Estimates for ideal, clean interfaces

According to estimated r2SCAN+rVV10, a film of Nb2AlC(0001) on PdTe(0001) has a work of separation of 3.5 J/m².
According to estimated r2SCAN+rVV10, a film of LaPt2(110) on MoO3(100) (remark: this method failed a lab check: work of separation) has a work of separation of 2.8 J/m².
According to estimated r2SCAN+rVV10, a film of ZrIr3(100) on PtTe(0001) has a work of separation of 2.59 J/m².
According to estimated r2SCAN+rVV10, a film of YGe(010) on orthorhombic SrZrO3(010) (remark: this method failed a lab check: work of separation) has a work of separation of 2.41 J/m².
At the estimated r2SCAN+rVV10 level, Fm-3m Co2FeSi(110) on I41md NbP(001) shows a work of separation of 4.5 J/m².
According to estimated r2SCAN+rVV10, a film of Pd7Se4(110) on 1T'-MoTe2(001) has a work of separation of 0.98 J/m².
At the estimated r2SCAN+rVV10 level, Fd-3m C(110) on P212121 ZnO2H2(001) shows a work of separation of 1.85 J/m².
At the estimated r2SCAN+rVV10 level, a film of Zr(0001) on Mo3Ga(110) shows a work of separation of 4.45 J/m².
According to estimated r2SCAN+rVV10, Fm-3m Rh(111) on P63/mmc MnAs(10-10) has a work of separation of 3.04 J/m².
At the estimated r2SCAN+rVV10 level, a film of NiB(010) on V3B2(100) shows a work of separation of 5.03 J/m².
According to estimated r2SCAN+rVV10, Cmcm VB(010) on Im-3m Na(100) has a work of separation of 1.06 J/m².
At the estimated r2SCAN+rVV10 level, a film of Ti5Si3(10-10) on Mo3Ge(100) shows a work of separation of 4.39 J/m².
At the estimated r2SCAN+rVV10 level, a film of Ru(10-11) on Nb2AlC(0001) shows a work of separation of 5.93 J/m².
According to estimated r2SCAN+rVV10, P6/mmm YB2(11-20) on Pm-3m LaPd3(100) has a work of separation of 3.45 J/m².
According to estimated r2SCAN+rVV10, Im-3m Cr(110) on I-42d AgGaSe2(103) (remark: this method failed a lab check: work of separation) has a work of separation of 2.38 J/m².
According to estimated r2SCAN+rVV10, a film of SmSI(0001) on cubic ZrO2(111) has a work of separation of 0.22 J/m².